# Estimates from a network trained on simulations for known or invented materials (not simulated directly)

ML-GW (G0W0@r²SCAN) run on AgCrTiS4 in I212121 finished: predicted band gap = 0.70 eV
ML-r²SCAN+rVV10 with HSE06 band edges run on nickel monoaluminide (110) on top of lanthanum oxide (0001) finished: electron barrier = 1.98 eV
ML-DFT-r2SCAN run on orthorhombic YGaN2 in #33 finished: electronic permittivity by r2SCAN = 5.88
ML-r²SCAN+rVV10 run on orthorhombic Ga2SiN3 in #58, temperature: 300 finished: mean lattice thermal conductivity with one isotope of each element at 300 K by the Boltzmann equation in r2SCAN = 59 W/(m K)